# Learned estimates of DFT results for real and hypothetical materials (not simulated directly)

| crystal | symmetry | system | theory | remark | result |
|---|---|---|---|---|---|
| CuNiSb<sub>4</sub>O<sub>12</sub> | #5 | - | ML-r²SCAN+U and HSE06 | - | static dielectric constant 11.1 |
| AuZn(110) slab | #221 | - | ML-RPBE | - | adsorption energy of CO by RPBE -0.07 eV |
| SnV<sub>2</sub>O<sub>6</sub>(110) slab | #2 | from the bulk band edges | ML-r²SCAN+U | - | ionization potential 6.23 eV |
| crystalline Tc<sub>3</sub>Ir/a-ZrO<sub>2</sub> interface | - | - | ML-r2SCAN | a learned potential made the glass | unrelaxed work of separation 2.30 J/m² |